rutile-type RuO2 (110)/La (111) interface by ML-r2SCAN+rVV10 (remark: this method failed a lab check) => work of separation 4.70 J m⁻²
wurtzite-type GaN (11−20)/Pd (001) interface by ML-r2SCAN+rVV10 (remark: this method failed a lab check) => work of separation 2.29 J m⁻²
Os(0001) on B-ended NbB2(0001) (aluminium diboride structure) by ML-r2SCAN+rVV10 (remark: this method failed a lab check) => work of separation 4.72 J m⁻²
anti-anatase-type Mo2N (101)/Ir (111) interface by ML-r2SCAN+rVV10 (remark: this method failed a lab check) => work of separation 4.06 J m⁻²
thortveitite-type Y2Si2O7 (111)/Cu (001) interface by ML-r2SCAN+rVV10 (remark: this method failed a lab check) => work of separation 0.89 J m⁻²
matlockite-type BiOCl (001)/TiN (001) interface by ML-r2SCAN+rVV10 (remark: this method failed a lab check) => work of separation 0.47 J m⁻²
molybdenum disilicide-type MoSi2 (101)/Na (110) interface by ML-r2SCAN+rVV10 (remark: this method failed a lab check) => work of separation 1.51 J m⁻²
rock salt-type TiN (110)/Al (001) interface by ML-r2SCAN+rVV10 (remark: this method failed a lab check) => work of separation 2.63 J m⁻²
Au(111) on B-ended Mo2B(001) (CuAl2 structure) by ML-r2SCAN+rVV10 (remark: this method failed a lab check) => work of separation 2.71 J m⁻²
Al-terminated 211 MAX-type Ti2AlN (0001)/Zn (0001) interface by ML-r2SCAN+rVV10 (remark: this method failed a lab check) => work of separation 1.67 J m⁻²
monazite-type LaPO4 (001)/Ce (111) interface by ML-r2SCAN+rVV10 (remark: this method failed a lab check) => work of separation 1.17 J m⁻²
Li(110) on B-ended HfB2(0001) (aluminium diboride structure) by ML-r2SCAN+rVV10 (remark: this method failed a lab check) => work of separation 3.95 J m⁻²
molybdenum disilicide-type MoSi2 (110)/Zn (0001) interface by ML-r2SCAN+rVV10 (remark: this method failed a lab check) => work of separation 1.96 J m⁻²
Sc(0001) on Sr-ended SrSnO3(010) (orthorhombic perovskite structure) by ML-r2SCAN+rVV10 (remark: this method failed a lab check) => work of separation 2.12 J m⁻²
CuPd(110) on KBr(001) (rock salt structure) by ML-r2SCAN+rVV10 (remark: this method failed a lab check) => work of separation 0.58 J m⁻²
Mg(0001) on MoN(10−11) (δ-MoN structure) by ML-r2SCAN+rVV10 (remark: this method failed a lab check) => work of separation 2.41 J m⁻²
B-terminated aluminium diboride-type HfB2 (0001)/Re (0001) interface by ML-r2SCAN+rVV10 (remark: this method failed a lab check) => work of separation 5.61 J m⁻²
ruthenium diboride-type OsB2 (110)/Tl (0001) interface by ML-r2SCAN+rVV10 (remark: this method failed a lab check) => work of separation 1.56 J m⁻²
ζ-Fe2N-type V2C (110)/Zn (0001) interface by ML-r2SCAN+rVV10 (remark: this method failed a lab check) => work of separation 3.11 J m⁻²
fluorite-type CeO2 (110)/Al (111) interface by ML-r2SCAN+rVV10 (remark: this method failed a lab check) => work of separation 1.99 J m⁻²
zinc blende-type BAs (110)/Pb (111) interface by ML-r2SCAN+rVV10 (remark: this method failed a lab check) => work of separation 0.86 J m⁻²
Si3N4 (10−10) (α-silicon nitride type)/Ga (010) interface by ML-r2SCAN+rVV10 (remark: this method failed a lab check) => work of separation 1.96 J m⁻²
M′-fergusonite-type YTaO4 (010)/Cu (001) interface by ML-r2SCAN+rVV10 (remark: this method failed a lab check) => work of separation 0.72 J m⁻²
fluorite-type ThO2 (110)/K (110) interface by ML-r2SCAN+rVV10 (remark: this method failed a lab check) => work of separation 0.59 J m⁻²
Ta-terminated CuAl2-type Ta2B (001)/Rh (001) interface by ML-r2SCAN+rVV10 (remark: this method failed a lab check) => work of separation 6.35 J m⁻²
Al(111) on ZrO2(110) (polar orthorhombic hafnia structure) by ML-r2SCAN+rVV10 (remark: this method failed a lab check) => work of separation 1.45 J m⁻²
W(110) on SiC(11−20) (4H structure) by ML-r2SCAN+rVV10 (remark: this method failed a lab check) => work of separation 4.03 J m⁻²
Sr(001) on Hf-ended SrHfO3(010) (orthorhombic perovskite structure) by ML-r2SCAN+rVV10 (remark: this method failed a lab check) => work of separation 1.44 J m⁻²
Pt(001) on Sc2O3(110) (bixbyite structure) by ML-r2SCAN+rVV10 (remark: this method failed a lab check) => work of separation 1.50 J m⁻²
orthorhombic perovskite-type YAlO3 (001)/Fe (110) interface by ML-r2SCAN+rVV10 (remark: this method failed a lab check) => work of separation 1.88 J m⁻²
Rh(001) on SrF2(110) (fluorite structure) by ML-r2SCAN+rVV10 (remark: this method failed a lab check) => work of separation 0.64 J m⁻²
FeB-type HfSi (210)/CuPd (110) interface by ML-r2SCAN+rVV10 (remark: this method failed a lab check) => work of separation 3.65 J m⁻²